Learned estimates of DFT results for possibly hypothetical materials (not calculations):

We ran ML-DFT (r2SCAN) on the (100) surface of GdIrSb2 in P4/nmm and found that its E_vac − E_F is 4.04 eV.